Estimates for ideal, clean interfaces

We ran ML-predicted r2SCAN+rVV10 on spinel cobalt(II,III) oxide (100) grown on orthorhombic silicon diselenide (110) and found that its work of separation is 0.68 J/m².

When tetragonal niobium arsenide (103) grown on α-Pt2Si(101) is calculated with ML-predicted r2SCAN+rVV10, the work of separation is 2.07 J/m².

We ran ML-predicted r2SCAN+rVV10 on cubic hafnium carbide (100) grown on orthorhombic Li2PdO2(001) (remark: this method failed a lab check: work of separation) and found that its work of separation is 1.2 J/m².

We ran ML-predicted r2SCAN+rVV10 on rhombohedral Bi4Se3(0001) grown on orthorhombic titanium monosilicide (001) and found that its work of separation is 0.9 J/m².

We ran ML-predicted r2SCAN+rVV10 on hexagonal zirconium(10-10) grown on trigonal platinum disulfide (0001) (remark: this method failed a lab check: work of separation) and found that its work of separation is 2.98 J/m².

We ran ML-predicted r2SCAN+rVV10 on rock-salt terbium arsenide (100) grown on cubic strontium telluride (100) (remark: this method failed a lab check: work of separation) and found that its work of separation is 0.6 J/m².

We ran ML-predicted r2SCAN+rVV10 on P4/mmm MnPt(110) on Pnma Bi2S3(100) (remark: this method failed a lab check: work of separation) and found that its work of separation is 1.43 J/m².

When cubic dysprosium dihydride (110) grown on fcc platinum(111) is calculated with ML-predicted r2SCAN+rVV10, the work of separation is 3.43 J/m².

We ran ML-predicted r2SCAN+rVV10 on cubic titanium nitride (100) grown on bcc cesium(110) and found that its work of separation is 0.35 J/m².

When cubic nickel monoaluminide (110) grown on Th3P4-type Th3Sb4(110) is calculated with ML-predicted r2SCAN+rVV10 (remark: this method failed a lab check: work of separation), the work of separation is 1.86 J/m².

We ran ML-predicted r2SCAN+rVV10 on Pm-3n Nb3Au(110) on Pm-3m YZn(110) and found that its work of separation is 3.42 J/m².

We ran ML-predicted r2SCAN+rVV10 on rhombohedral TlErS2(0001) grown on rhombohedral Ba2NF(01-12) and found that its work of separation is 1.08 J/m².

We ran ML-predicted r2SCAN+rVV10 on hexagonal Sc5Ge3(0001) grown on fcc rhodium(100) and found that its work of separation is 4.24 J/m².

When tetragonal pentamolybdenum trisilicide (100) grown on rhombohedral magnesium cyanamide (11-20) is calculated with ML-predicted r2SCAN+rVV10 (remark: this method failed a lab check: work of separation), the work of separation is 0.89 J/m².

When R-3m RbErO2(10-14) on Pm-3m BaZrO3(110) is calculated with ML-predicted r2SCAN+rVV10, the work of separation is 1.03 J/m².

We ran ML-predicted r2SCAN+rVV10 on hexagonal PtSn(10-11) grown on cubic Nb3Al2C(110) and found that its work of separation is 3.64 J/m².

We ran ML-predicted r2SCAN+rVV10 on orthorhombic dimolybdenum carbide (010) grown on tetragonal dicobalt boride (110) and found that its work of separation is 5.23 J/m².

We ran ML-predicted r2SCAN+rVV10 on cubic barium magnesium tungstate (111) grown on orthorhombic silicon disulfide (100) and found that its work of separation is 0.35 J/m².

When Fm-3m Cu(111) on Fm-3m Rh2P(100) is calculated with ML-predicted r2SCAN+rVV10, the work of separation is 3.75 J/m².

We ran ML-predicted r2SCAN+rVV10 on tetragonal silver gallium sulfide (101) grown on pyrite-type platinum diarsenide (110) and found that its work of separation is 1 J/m².

When R-3m B6As(10-11) on Imma Zn2SnO4(010) [spinel (110)] is calculated with ML-predicted r2SCAN+rVV10, the work of separation is 3.41 J/m².

We ran ML-predicted r2SCAN+rVV10 on rhombohedral antimony(0001) grown on cubic cadmium selenide (110) (remark: this method failed a lab check: work of separation) and found that its work of separation is 0.26 J/m².

When P6/mmm TaB2(10-12) on C2/c CaAl4O7(11-1) is calculated with ML-predicted r2SCAN+rVV10 (remark: this method failed a lab check: work of separation), the work of separation is 1.91 J/m².

When orthorhombic Ru2Si(001) grown on rock-salt neodymium nitride (100) is calculated with ML-predicted r2SCAN+rVV10 (remark: this method failed a lab check: work of separation), the work of separation is 2.34 J/m².